formula	functional	remark	hole barrier from the first layer into the second [eV]
ZnCdSe (Zn fraction 0.375)/In₀.₁₈₇₅Al₀.₄₃₇₅Ga₀.₃₇₅Sb heterojunction on In₀.₆₂₅Al₀.₃₇₅As(001)	ML-HSE06+SOC	this method failed a lab check	-1.56
InAlN (In fraction 0.3125)/In₀.₀₆₂₅Al₀.₆₈₇₅Ga₀.₂₅N heterojunction on GaN(101̄0)	ML-HSE06+SOC	this method failed a lab check	0.25
HgZnTe (Hg fraction 0.625)/HgCdTe (Hg fraction 0.375) heterojunction on CdTe(001)	ML-HSE06+SOC	this method failed a lab check	0.16
Al0.9375Ga0.0625As0.625P0.375/In0.8125Al0.1875As on In0.27Ga0.73As(001)	ML-HSE06+SOC	this method failed a lab check	-0.60